# Neural-network predictions for known or invented materials (not calculations)

| formula | method | specific interfacial energy [J m⁻²] |
|---|---|---|
| CoGa3 on top of CdS(000-1) | ML-DFT-r2SCAN | 0.5 |
| Zr2Ga on CdSe(000-1) | ML-DFT-r2SCAN | -0.6 |
| NiGe on top of CdTe(110) | ML-DFT-r2SCAN | 1.1 |
| LaZn5 on top of AlGaN2(0001) | ML-DFT-r2SCAN | 1.1 |